Estimates, from a fitted model

# ML-estimated lattice constant c [Angstrom]; ML-estimated enthalpy of formation ΔH_f [eV/atom]; ML-estimated bulk modulus B [GPa]; ML-estimated volume per atom [Å^3]; ML-estimated room-temperature thermal conductivity [W/(m K)]
ScTiVO6 [P42/mnm] | 6.5 -3.10 155 11.3 4.11
lanthanum zinc boride LaZn4B4 [I41/acd, #142] | 10.8 -0.32 119 13.0 28.6
strontium silver tantalum oxide Sr3AgTaO6 [R-3c, #167] | 12.4 -2.83 107 14.8 1.06
Cr5GeAu2 [I4/mcm] | 7.1 -0.03 142 14.4 4.95
Sr2RbFeO6 [I4/m] | 10.5 -2.09 62 15.6 1.66
barium magnesium copper phosphide Ba3Mg2Cu2P4 [P-3m1, #164] | 11.9 -0.96 54 24 1.81
RbSbClF3 [I-42m, #121] | 10.3 -2.34 15.5 22 0.65
Ba2Zn3I2O4 [I4/mmm, #139] | 18.2 -2.10 43.7 22 1.39